Estimates from a network trained on simulations for possibly hypothetical materials.

ML-r2SCAN meta-GGA predicts that MnRuIrSn [P2_1/m] has a shear elastic modulus of 92 GPa.
an ML model of a dielectric-dependent hybrid + spin-orbit coupling predicts that a Sr0.5Pb0.5Sn0.75Ti0.25O3/KTaO3 heterostructure on PrScO3(001) (remark: this method failed a lab check) has a VBO (Sr0.5Pb0.5Sn0.75Ti0.25O3 − KTaO3) of 0.66 eV.
ML-r2SCAN meta-GGA gives Pt4Ga3Ge [Pm] a B0 of 157 GPa.
ML-HSE06 hybrid DFT predicts that amorphous Ga39.4Mg5.4O36.4N18.8 (remark: a learned potential made the glass) has an estimated E_gap (incl. tail states) of 3.15 eV.
ML-DFT (PBEsol) predicts that TmCrGeRuRh [Pnma] has a B0 of 170 GPa.
ML-r2SCAN and HSE06 gives Y4MnTe7 [Cm] a static dielectric constant ε0 of 24.0.
ML-r2SCAN meta-GGA gives the (100) surface of RhZn3As3 [Pca21] a work function of 4.83 eV.
ML-r2SCAN meta-GGA gives the (110) surface of AgBiSe2 [I-42d] an ionization energy of 5.23 eV.